Compound; Space group; Functional; Effective mass of electrons [m_0]
LiCrHfS4; Imma, No. 74; ML-r2SCAN+rVV10; 0.60
RbCuZnS2; Cmme, No. 67; ML-r2SCAN+rVV10; 0.47
LiMoSb2O8; Pc, No. 7; ML-r2SCAN+U; 1.31
Tl4PbTeBr8; R3, No. 146; ML-r2SCAN+rVV10; 1.20